Estimates for ideal, clean interfaces

Formula & Theory & Remark & Work of separation [J/m²] \\
\hline
P4/nmm CaHBr(001) on P4/nmm SnO(001) & ML-estimated r2SCAN+rVV10 & - & 0.29 \\
Fm-3m ScB12(111) on Im-3m Li(110) & ML-estimated r2SCAN+rVV10 & - & 3.72 \\
P4/mmm MnIr(112) on I4/mmm Y2BiO2(101) & ML-estimated r2SCAN+rVV10 & - & 1.85 \\
Fm-3m NiSi2(110) on P42/mnm MgF2(100) & ML-estimated r2SCAN+rVV10 & this method failed a lab check: work of separation & 0.26 \\
CuPd(110) in contact with ZrC(110) & ML-estimated r2SCAN+rVV10 & this method has passed no lab check, and failed one on pairs that react & 3.93 \\
film of H-phase Ti$_2$AlN(10$\bar{1}$0) on face-centered cubic Rh(111) & ML-estimated r2SCAN+rVV10 & - & 3.2 \\
Fd-3m ZrW2(110) on I4/mmm Ba3In2O6(001) & ML-estimated r2SCAN+rVV10 & this method failed a lab check: work of separation & 2.12 \\
film of cubic SrS(100) on orthorhombic PtGeSe(100) & ML-estimated r2SCAN+rVV10 & - & 0.77 \\